ML-OFR2 predicts that Sc₆CSe₅ in C2/m has a predicted electronic band gap of 0.00 eV.

ML-r²SCAN+rVV10 predicts that K2Cd6Sn3 in P-62m has an E_form of -0.14 eV per atom.

ML-DFT (r2SCAN) gives the (013) face of olivine-type Mg₂GeS₄ an E_vac − E_VBM of 6.36 eV.

ML-r²SCAN+U predicts that InCrF₆ in C2/m has a predicted electronic band gap of 3.53 eV.

ML-r²SCAN+rVV10 gives the C2/m TaAs₂(201̄)/I4̄2d CuGaSe₂(110) interface, fit 3 (remark: this method failed a lab check) an ideal work of separation of 0.81 J m⁻².

ML-DFT (r2SCAN) gives Rh₂Sn/c-BN(110) an interfacial energy of 3.71 J m⁻².

ML-DFT (r2SCAN) gives Sr₁₄Mg₇Ti₃B₂Os₇O₄₃ in P1 a bulk modulus K of 156 GPa.

ML-r²SCAN+rVV10 predicts that Fm-3m NaBr(100) on Pnma Cd2GeAs4(001) (remark: this method failed a lab check) has an ideal work of separation of 0.25 J m⁻².

ML-DFT (r2SCAN) gives the (110) surface of Y2MoO6 in P42/mnm an E_vac − E_VBM of 6.68 eV.

ML-DFT (r2SCAN) predicts that Sc₄SbN₂S in P6̄m2 has a plasma energy of 3.91 eV.

ML-DFT (r2SCAN) gives NaZnAsO₄·2H₂O in P1̄ a predicted electronic band gap of 4.07 eV.

ML-DFT (r2SCAN) predicts that the (100) surface of LiScAuAl in F-43m (from the bulk band edges) has an E_vac − E_VBM of 3.58 eV.

ML-r²SCAN, quasi-harmonic to first order gives RaLaCuO₂(BO₃) in P4bm a r²SCAN orientation-averaged coefficient of linear thermal expansion at 300 K of 12.1 ppm/K.

ML-DFT (r2SCAN) predicts that amorphous Nb60B14Ti15W11 (remark: a learned potential made the glass; the modulus is about 15% above a fully relaxed glass's) has an E of 133 GPa.

ML-r²SCAN+rVV10 gives Fe₂SBr₂ in P1̄ an average electron effective mass of 6.2 m_0.

ML-DFT (r2SCAN) predicts that amorphous SiO2/HfO2 with an oxide layer of 75% In and 25% Mo (remark: a learned potential made the glass; this method failed a lab check; the HfO2 is largely crystalline) has a Vth change of -0.157 V.